Wherever a method is named below, the value is a machine-learned estimate of what it would give, not a calculation or measurement. Some random noise has been added.

ML-HSE06 E_bind (neutral pair from neutral constituents, > 0 is attractive) for a pair made of Br at the Se position and Sb at the Se position in 2H-tungsten diselenide: 1.38 eV.
At the ML-HSE06 level, the pairing energy (positive = bound) for neutral pair from neutral constituents for Br on O's site next to interstitial F in ZrSiO4 (I41/amd) is 4.0 eV.
If ML-HSE06 is used for a Li-for-Zr substitution complexed with a Cl interstitial defect in monoclinic ZrO2, the resulting binding energy (neutral defects, > 0 is attractive) is 2.6 eV.
Question: For Bi on W's site next to interstitial Sc in 2H-WSe2 (P63/mmc), what is the E_bind for neutral defects (> 0 is attractive) in ML-HSE06? Answer: about 1.7 eV.
ML-HSE06 puts the binding energy (positive if they attract) (between neutral defects) for a vacancy of Cu next to Ti on Cu's site in Cu2O (Pn-3m) at 2.4 eV.
Modelling the F-Se pair (Fᵢ–Se_O) in α-quartz germania (P3₁21, trigonal) with ML-HSE06, one finds that the binding energy (neutral pair from neutral constituents, isolated defects minus complex) is about 0.29 eV.
